The numbers that follow are not calculations or measurements: all are machine-learned estimates of what the specified method would give. Some random noise has been added.

Result for an interstitial Ru atom at the junction of Ni₃Ge and Si (001) (remark: an idealized interface), ML-estimated r2SCAN level, segregation energy (best interface site versus semiconductor bulk, negative values favour pile-up): about -2.0 eV.
Density functional theory with ML-estimated r²SCAN+rVV10 puts the work of separation (relaxed, with the impurity staying on whichever surface gives the lower energy) for the RuAl (110)/In₂O₃ (110) (bixbyite structure) boundary decorated with B at a coverage of 0.25 ML (remark: this method failed a lab check: a work of adhesion's change between two substrates) at 2.8 J/m².
This section concerns interstitial Ni held at a complex of one vacancy and three B on adjoining lattice sites in Ge (germanium), whose neutral-interstitial binding energy in ML-estimated HSE06 is 2.44 eV.
Turning to Ni (111) in contact with Si₃N₄ (0001) (α-silicon nitride structure) across an interface containing an amount of B equivalent to 2/3 ML (remark: this method failed its lab check), the ML-estimated r²SCAN+rVV10 relaxed film-substrate work of separation amounts to 1.9 J/m².
The table lists the ML-estimated r²SCAN+rVV10 relaxed film-substrate work of separation for a film of Na (110) on B-terminated TiB₂ (0001) (aluminium diboride type) with an amount of S equivalent to 1/3 ML at the interface (remark: this method has passed no lab check, and failed one on pairs that react) as 1.66 J/m².
The ML-estimated HSE06 data give the sequential binding energy (energy with which the preformed neutral cluster holds one further neutral interstitial) for an interstitial vanadium atom added to a vacancy decorated with four As on adjacent substitutional sites in diamond-cubic Ge as about 2.3 eV.
For the work of adhesion (energy per area to part the interface into relaxed surfaces, leaving the impurity where the energy is lower) for La₂SiO₅ (1̄01) (X1 oxyorthosilicate type) coated with Ru (0001), with 11.0 atoms of Mg per square nanometre at the boundary (remark: this method failed a lab check: a work of adhesion's change between two substrates), the ML-estimated r²SCAN+rVV10 value is about 1.3 J/m².
With exchange and correlation described by ML-estimated r2SCAN, the dopant segregation energy (positive if the dopant prefers the semiconductor interior to every interface site) for the WSi₂/Si (001) interface with an interstitial Al atom (remark: an idealized interface) is about -2.5 eV.
In the ML-estimated HSE06 description of Hf on Ge's site next to Pd on Si's site in zinc-blende SiGe (F-43m, an ordered alloy), the binding energy Eb (neutral defects, energy cost of separating the pair) is 1.7 eV.
Going by ML-estimated HSE06, the binding energy (> 0 is attractive) for neutral defects for tantalum at a substitutional site adjacent to cadmium at a substitutional site in Si-I should be 1.2 eV.
The ML-estimated HSE06 value of the binding energy of the complex (neutral defects, energy released on pairing) for a F–La defect pair (F_{O}–La_{Hf}) in ordered Hf0.5Zr0.5O2 (Pc, ordered alloy) is 5.0 eV.
In this work, the bulk-to-interface segregation energy for the Ta interstitial at the TaGe₂/Ge (111) interface (remark: an idealized interface) at the ML-estimated r2SCAN level is about -3.5 eV.
For the Nb-F pair (Nb$_{B}$–F$_{N}$) in h-boron nitride (P6$_{3}$/mmc, #194), the binding energy of the complex (neutral pair from neutral constituents, positive if bound) at the ML-estimated HSE06 level of theory is 4.4 eV.
For the segregation energy per atom (most stable interface position minus a position inside the semiconductor) for Zn on a host lattice site placed at the Mg (hcp)-on-Si (111) interface (remark: an idealized interface), the ML-estimated r2SCAN value is -1.6 eV.
The ML-estimated HSE06 number for the binding energy of the complex for neutral defects (positive if bound) of Na_Al–H_O in corundum (Al2O3) is 2.8 eV.
Modelling the (Si_As + C_As) complex in aluminum arsenide (AlAs) with ML-estimated HSE06, one finds that the pair binding energy for neutral defects (isolated defects minus complex) is about 0.3 eV.
For the ScNi₂ (relaxed from COD 1522484)/Ge (110) interface with F at an interstitial site (remark: an idealized interface), we find the ML-estimated r2SCAN segregation energy (best interface site versus semiconductor bulk, negative values favour pile-up) to be -2.0 eV.
